NbSbO4 (space group Pna21), W on Nb's site, in the growth that favours it most by ML-r2SCAN with HSE06 band edges (remark: further charges may be stable) → formation energy with the Fermi level at midgap -0.82 eV
Cu2InGaTe2Se2 (space group C2), As on Se's site, in the growth that favours it most by ML-r2SCAN+rVV10 with HSE06 band edges (remark: further charges may be stable) → formation energy with the Fermi level at midgap 0.37 eV
HfSnSe3 (space group Pnma), interstitial H by an ML model of the study of a defect (r2SCAN+rVV10, against HSE06's band edges) (remark: further charges may be stable) → ΔEf of the defect at midgap under optimal growth conditions for its formation 1.48 eV
ReAg4Te4Br12Cl2 (space group No. 2), Se atom occupying a Cl lattice site, optimal growth conditions for forming the defect by ML-r2SCAN+rVV10 with HSE06 band edges (remark: further charges may be stable) → formation energy with the Fermi level at midgap 0.74 eV
CaZrV2O8 (space group No. 119), Cl atom occupying an O lattice site, optimal growth conditions for forming the defect by ML-r2SCAN with HSE06 band edges (remark: further charges may be stable) → formation energy with the Fermi level at midgap 1.15 eV
KNp(SO4)2 (space group No. 2), N atom occupying an O lattice site by an ML model of the study of a defect (r2SCAN, against HSE06's band edges) (remark: further charges may be stable) → ΔEf of the defect at midgap under optimal growth conditions for its formation 2.26 eV
CaGe2O5 (space group P-1), interstitial H by an ML model of the study of a defect (r2SCAN, against HSE06's band edges) (remark: further charges may be stable) → ΔEf of the defect at midgap under optimal growth conditions for its formation 0.29 eV
CeCd3P3 (space group No. 194), P-on-Ce antisite defect, optimal growth conditions for forming the defect by ML-r2SCAN with HSE06 band edges (remark: further charges may be stable) → formation energy with the Fermi level at midgap 2.00 eV
AgBi2InSe5 (space group No. 36), Bi-on-Ag antisite defect, optimal growth conditions for forming the defect by ML-r2SCAN with HSE06 band edges (remark: further charges may be stable) → formation energy with the Fermi level at midgap 0.45 eV
chalcopyrite Ga2SbAs, Sb-on-Ga antisite defect, optimal growth conditions for forming the defect by ML-r2SCAN+rVV10 with HSE06 band edges (remark: further charges may be stable) → formation energy with the Fermi level at midgap 1.83 eV
ScF3 (space group No. 164), interstitial H, optimal growth conditions for forming the defect by ML-r2SCAN with HSE06 band edges (remark: further charges may be stable) → formation energy with the Fermi level at midgap 0.96 eV
Ca3AlP3 (space group No. 62), Sb atom occupying a P lattice site, optimal growth conditions for forming the defect by ML-r2SCAN with HSE06 band edges (remark: further charges may be stable) → formation energy with the Fermi level at midgap 0.44 eV
Zn2Ge2As3P (space group C2), Mg on As's site, in the growth that favours it most by ML-r2SCAN with HSE06 band edges (remark: further charges may be stable) → formation energy with the Fermi level at midgap 1.96 eV
K2Y2PtTiO8 (space group P21), Pt on Y's site, in the growth that favours it most by ML-r2SCAN with HSE06 band edges (remark: further charges may be stable) → formation energy with the Fermi level at midgap 1.69 eV
Ga3O3(PO4) (space group R3m), As on O's site, in the growth that favours it most by ML-r2SCAN with HSE06 band edges (remark: further charges may be stable) → formation energy with the Fermi level at midgap 3.03 eV
CdSe (space group F-43m), interstitial Ni by an ML model of the study of a defect (r2SCAN, against HSE06's band edges) (remark: further charges may be stable) → ΔEf of the defect at midgap under optimal growth conditions for its formation 1.25 eV